Task: estimate the ML-r2SCAN with HSE06 band edges result for molybdenum monoboride/β-Ga2O3(-201) (remark: this method failed a lab check).
Answer: n-type Schottky barrier 0.1 eV

Q: What does ML-r2SCAN with HSE06 band edges give for HfPd3/SiGe(001) (remark: this method failed a lab check)?
A: The n-type Schottky barrier is 0.7 eV.

Q: What does ML-r2SCAN with HSE06 band edges give for titanium aluminide/silicon(110) (remark: this method failed a lab check)?
A: The n-type Schottky barrier is 0.3 eV.

Q: What does ML-r2SCAN with HSE06 band edges give for NbCrN/diamond(111) (remark: this method failed a lab check)?
A: The n-type Schottky barrier is 4.2 eV.

Q: What does ML-r2SCAN with HSE06 band edges give for zirconium nitride/Ga2AsSb(110) (remark: this method failed a lab check)?
A: The n-type Schottky barrier is 0.2 eV.

Task: estimate the ML-r2SCAN with HSE06 band edges result for Y3Si5/aluminum nitride (10-10) (remark: this method failed a lab check).
Answer: n-type Schottky barrier 2.3 eV

Task: estimate the ML-r2SCAN with HSE06 band edges result for ScPt3/gallium arsenide (001) (remark: this method failed a lab check).
Answer: n-type Schottky barrier 0.5 eV

Task: estimate the ML-r2SCAN with HSE06 band edges result for calcium monosilicide/N-terminated diamond(001) (remark: this method failed a lab check).
Answer: n-type Schottky barrier 3.1 eV

Task: estimate the ML-r2SCAN with HSE06 band edges result for pentamagnesium digallide/boron arsenide (001) (remark: this method failed a lab check).
Answer: n-type Schottky barrier 1.2 eV

Q: What does ML-r2SCAN with HSE06 band edges give for zirconium disilicide/germanium(111) (remark: this method failed a lab check)?
A: The n-type Schottky barrier is 0.5 eV.

Task: estimate the ML-r2SCAN with HSE06 band edges result for indium/O-terminated diamond(110) (remark: this method failed a lab check).
Answer: n-type Schottky barrier 3.8 eV

Task: estimate the ML-r2SCAN with HSE06 band edges result for titanium monoantimonide/gallium nitride (10-10) (remark: this method failed a lab check).
Answer: n-type Schottky barrier 0.4 eV

Task: estimate the ML-r2SCAN with HSE06 band edges result for ZrNi3/diamond(001) (remark: this method failed a lab check).
Answer: n-type Schottky barrier 4.3 eV

Q: What does ML-r2SCAN with HSE06 band edges give for Nb3Ga2/zinc oxide (0001) (remark: this method failed a lab check)?
A: The n-type Schottky barrier is -0.6 eV.

Q: What does ML-r2SCAN with HSE06 band edges give for VNi2Ga/indium phosphide (110) (remark: this method failed a lab check)?
A: The n-type Schottky barrier is 0.2 eV.

Q: What does ML-r2SCAN with HSE06 band edges give for iridium/β-Ga2O3(010) (remark: this method failed a lab check)?
A: The n-type Schottky barrier is 1.2 eV.